These calculated values have been blurred a little, so none is exact.

Property: hole barrier from the lower sheet into the upper; system: a GeSe/ZrNI heterobilayer (remark: this method failed a lab check: barrier for holes); approximate r2SCAN+rVV10 with HSE06 band edges value: -0.61 eV.
Modelling Pnma Ca2Sn(101) on I4/mcm RbN3(101) with approximate r2SCAN+rVV10 with HSE06 band edges, one finds that the conduction offset (film less substrate) is -0.80 eV.
Property: binding energy (positive if they attract) (F_O(+1) + H_i(+1) → F_O–H_i(+2)); system: F at the O position neighboring H in an interstitial position in alpha-quartz SiO2 (P3221); approximate PBE0 value: about -1.3 eV.
In the approximate HSE06 + spin-orbit coupling description of CdS0.9375Te0.0625/AlP0.375Sb0.625 on InP(110), the hole barrier from the first layer into the second is about -1.24 eV.
Note on interstitial N (N_i) diffusion in hexagonal La2O3 (3- charge state): migration barrier (within the (0 0 1) plane) with approximate DFT-HSE06 is about 0.91 eV.
Here the binding energy (positive if they attract) (Mg_C(-1) + v_C(0) → Mg_C–v_C(-1)) for the Mg–vacancy pair in C (Fd-3m) is given by approximate DFT-r2SCAN as about 8.41 eV.
With the approximate HSE06 + spin-orbit coupling functional, the electron barrier from the first layer into the second for In0.875Ga0.125Sb/InAs0.5625Sb0.4375 on In0.5Al0.5Sb(001) (remark: a layer has next to no gap) works out to -0.68 eV.
